Surrogate-model predictions for possibly hypothetical materials

Compound  Space group  System  Functional  Remark  Result
YBO$_{3}$ (100)/Ho$_{2}$O$_{3}$ (110) interface  -  -  ML-r2SCAN+rVV10 with HSE06 band edges  4f levels left out  ΔE$_{v}$ (YBO$_{3}$ relative to Ho$_{2}$O$_{3}$) -0.38 eV
amorphous Si71Al11La11Y7 oxide  -  -  ML-DFT (r2SCAN)  a learned potential made the glass  predicted electronic gap counting tail states 4.50 eV
TlMg$_{7}$ScSi$_{7}$F$_{48}$  P1  -  ML-DFT (r2SCAN)  -  effective mass of holes 34 m0
monolayer MoSe2 on RuO2(110)  -  -  ML-r2SCAN+rVV10  -  unrelaxed separation energy per unit area 0.42 J/m^2
Lu2ZnS4  P63mc  -  ML-r2SCAN+rVV10  -  enthalpy of formation -1.93 eV/atom
C$_{11}$H$_{16}$N$_{4}$O  P$\bar{1}$  -  ML-r2SCAN, quasi-harmonic to first order  -  mean linear thermal expansion coefficient at 300 K from r2SCAN 24.0 ppm/°C
Sr$_{7}$W$_{4}$O$_{19}$  C2/m  $\mathrm{Nb_{W}}$  an ML model of the study of a defect (r2SCAN, against HSE06's band edges)  further charges may be stable  defect formation enthalpy at mid-gap E$_{F}$ under the growth conditions most favourable to the defect 0.60 eV
AuSbS$_{4}$  P$\bar{1}$  -  ML-r2SCAN+rVV10  -  electron band mass 0.69 m0
melt-quenched amorphous tantalum bismuth titanium lanthanum oxide (Ta$_{0.42}$Bi$_{0.23}$Ti$_{0.22}$La$_{0.13}$O$_{2.03}$)  -  -  ML-r2SCAN+rVV10  a learned potential made the glass  mass per unit volume 7.23 g cm⁻³
Ta$_{2}$Te  Pbcn  (010) surface plane  an ML model of the study of adsorption in HSE06+D4 (starting from r2SCAN's structures)  -  H* adsorption energy ΔE$_{ads}$ (hybrid DFT, HSE06+D4) -0.67 eV
Cs$_{2}$Li$_{2}$P$_{2}$Se$_{6}$  C2/m  $\mathrm{V_{Se}}$[0], Se-rich growth conditions  ML-r2SCAN+rVV10  -  E$_{form}$ 0.83 eV
Ag$_{2}$TeSe$_{2}$  C2/m  -  ML-r2SCAN+rVV10  -  enthalpy of formation 0.00 eV/atom
KBe$_{12}$Sb$_{6}$  P$\bar{3}$1m  -  ML-DFT (r2SCAN)  -  enthalpy of formation 0.08 eV/atom
interface between Sr$_{3}$Zn and ZrO$_{2}$  -  -  ML-DFT (r2SCAN)  a learned potential made the glass  unrelaxed interfacial separation energy per unit area 3.01 J/m^2
Mg5Rh6Si  Cmmm  (010) surface  ML-RPBE  -  RPBE E$_{ad}$(COOH) -1.20 eV
CuZn (110) on top of Ca-ended CaZrO$_{3}$ (010)  -  -  ML-r2SCAN+rVV10 with HSE06 band edges  -  barrier height Φ$_{Bn}$ 2.11 eV
Mo$_{3}$Zn  Pm$\bar{3}$n  (210) surface plane  ML-DFT (r2SCAN)  -  workfunction 4.39 eV
VWHg  P4/nmm  (001) surface plane  ML-DFT (r2SCAN)  -  E$_{surf}$ 0.56 J/m^2
In$_{3}$Ga$_{3}$Sb$_{3}$Pd$_{2}$Au$_{12}$  Pm  -  ML-DFT (r2SCAN)  -  bulk modulus 98 GPa
LiCaSb  F-43m  Sn on Sb's site  ML-hybrid DFT (HSE06)  further charges may be stable  ε(0/-) − E$_{v}$ 0.59 eV
YPdGa$_{2}$  Cmcm  (021) surface plane  ML-DFT (r2SCAN)  -  workfunction 3.55 eV
Sn3Ag2  R-3  -  ML-r2SCAN+rVV10  -  enthalpy of formation 0.13 eV/atom
TbNiSb  F$\bar{4}$3m  -  ML-hybrid DFT (HSE06)  -  high-frequency dielectric constant 15.4
Li3LaI6  Im-3m  -  ML-hybrid DFT (HSE06)  -  predicted band gap 3.77 eV